| Compound | Symmetry | System | Functional | Remark | Result |
|---|---|---|---|---|---|
| interface of InP with InGaN (In fraction 0.375) on a (0001) GaN substrate | - | - | ML-HSE06 + SOC | this method failed a lab check | conduction band offset Ec(In0.375Ga0.625N) − Ec(InP) -0.42 eV |
| amorphous Te15Ga9Ge5S71 | - | - | an ML model of a learned potential | - | density (d) 3.07 g/cm³ |
| NdAlSiWO8 | C2 | - | ML-r2SCAN meta-GGA | - | εs 13.6 |
| scheelite CaWO4(001)/monoclinic Ba2Bi2O5(100) | - | - | ML-r2SCAN+rVV10 with HSE06 band edges | - | valence band offset Ev(CaWO4) − Ev(Ba2Bi2O5) -2.08 eV |
| OsPdSe3 | P2/m | - | ML-r2SCAN+rVV10 | - | predicted band-gap energy 0.00 eV |
| Sr3Ta gate electrode on amorphous SiO2 | - | - | ML-r2SCAN meta-GGA | a learned potential made the glass | unrelaxed work of separation 3.01 J m⁻² |
| BaGaGePt2 | I4mm | - | ML-r2SCAN meta-GGA | - | incompressibility 73 GPa |
| CuGaO2Te2Zn2 | Pccn | (001) surface plane, from the bulk band edges | ML-r2SCAN+rVV10 | - | E_vac − E_VBM 4.83 eV |
| AsLaNiSe | R-3m | - | ML-r2SCAN+rVV10 | - | intraband plasma frequency 2.99 eV |
| amorphous Sb32Si4Te64 | - | - | ML-HSE06 hybrid DFT | a learned potential made the glass | predicted electronic band gap ignoring tail states 1.25 eV |
| B7GaMg15Pt29Sc14 | P4mm | - | ML-r2SCAN meta-GGA | - | shear modulus μ 60 GPa |
| Ni4PdZn5 | P-3m1 | - | ML-r2SCAN meta-GGA | - | heat of formation -0.27 eV per atom |